To the reader: each result here is what a machine-learned model estimates the named functional would give, not a calculation or measurement. Some random noise has been added.

Estimated r²SCAN+rVV10 predicts the relaxed separation work (lower of the values for leaving the impurity on the film or on the substrate) for Pt(111) on Nb$_{2}$O$_{5}$(111) with 1.3e15 phosphorus atoms per square centimetre trapped beneath the film (remark: this method failed a lab check: a work of adhesion's change between two substrates) to be about 0.65 J/m².
Note that the estimated DFT (r2SCAN) work of adhesion (energy per area to part the interface into relaxed surfaces, leaving the impurity where the energy is lower) for the Nb(110)/baddeleyite-structured HfO$_{2}$($\bar{1}$11) interface after the addition of 3.4 atoms/nm² of boron (remark: not checked against measurements) is 1.5 J/m².
Going by estimated r²SCAN+rVV10, the relaxed interfacial work of separation for the Ca(111)-on-TiN(110) interface carrying 1.62 ML of carbon (remark: this method has passed no lab check, and failed one on pairs that react) should be about 1.7 J/m².
The estimated DFT (r2SCAN) prediction for the relaxed separation work of the interface between Pd(111) and ZnO(11$\bar{2}$0) containing carbon at 0.85 monolayer coverage (remark: not checked against measurements) is 0.6 J/m².
The entry for Cr(110) deposited over 5.2e14 atoms/cm² of sulfur on NbN(001) (remark: not checked against measurements) records the estimated DFT (r2SCAN) work of separation (relaxed separated slabs minus the joined interface, per unit area, with the impurity on its preferred side) as 0.55 J/m².
For the work of separation (relaxed separated slabs minus the joined interface, per unit area, with the impurity on its preferred side) for the NiAl(110)/rock salt-structured TaN(110) interface with an amount of chlorine equivalent to 1/2 ML (remark: not checked against measurements), the estimated DFT (r2SCAN) value is about 0.41 J/m².
If you need the relaxed separation work for the Bi(0001)/MoSi$_{2}$(110) interface with 1.1e15 titanium atoms per square centimetre (remark: not checked against measurements), estimated DFT (r2SCAN) gives 2.6 J/m².
Modelling the Co(0001)/Y$_{2}$SiO$_{5}$(001) interface with 3.1 atoms of sulfur per square nanometre (remark: this method failed a lab check: a work of adhesion's change between two substrates) with estimated r²SCAN+rVV10, one finds that the impurity-modified work of separation is 0.8 J/m².
Here the work of separation for the Au(111)/TiN(001) interface after the addition of 5.6 atoms/nm² of chlorine (remark: this method has passed no lab check, and failed one on pairs that react) is given by estimated r²SCAN+rVV10 as 0.4 J/m².
When an overlayer of Sn(100) on Ni$_{2}$Si(210) with sulfur at a dose of 3.2e14 cm^-2 at the buried interface (remark: this method has passed no lab check, and failed one on pairs that react) is treated with estimated r²SCAN+rVV10, the interfacial work of separation is 1.2 J/m².
For SrMoO$_{3}$(110) covered first with 9.8 boron atoms per square nanometre and then with Ag(001) (remark: not checked against measurements), we find the estimated DFT (r2SCAN) relaxed work of separation (cost per unit area of detaching the film, with the impurity on the more favourable face) to be 1.3 J/m².
Going by estimated r²SCAN+rVV10, the relaxed work of separation for Pd(001) deposited over magnesium at 0.61 monolayer coverage on baddeleyite-structured HfO$_{2}$($\bar{1}$11) (remark: this method failed a lab check: a work of adhesion's change between two substrates) should be 1.7 J/m².
The estimated r²SCAN+rVV10 result for the relaxed work of adhesion of the Zn(0001)/Ti-terminated Ti$_{5}$Si$_{3}$(10$\bar{1}$1) boundary decorated with oxygen at 0.43 monolayer coverage (remark: this method has passed no lab check, and failed one on pairs that react) is 1.1 J/m².
Density functional theory with estimated r²SCAN+rVV10 puts the relaxed work of separation for the Sb(0001)/W$_{2}$B(101) interface after the addition of fluorine at a coverage of 2.33 ML (remark: this method has passed no lab check, and failed one on pairs that react) at 0.51 J/m².
Modelling Sn(100) deposited over 2.7e14 zirconium atoms per square centimetre on B-terminated ScB$_{2}$(0001) (remark: not checked against measurements) with estimated DFT (r2SCAN), one finds that the relaxed work of separation (cost per unit area of detaching the film, with the impurity on the more favourable face) is 1.9 J/m².
For a system consisting of Ni(111) bonded to Ta-terminated tungsten carbide-structured TaN(0001) with 3.0 atoms of zirconium per square nanometre in between (remark: not checked against measurements), the estimated DFT (r2SCAN) interfacial work of separation is about 5.26 J/m².
The relaxed separation work (lower of the values for leaving the impurity on the film or on the substrate) obtained with estimated r²SCAN+rVV10 for an interface holding a sheet density of 6.9e14 chlorine atoms per cm² between Pt(001) and Si$_{2}$N$_{2}$O(110) (remark: this method failed its lab check) is 0.7 J/m².
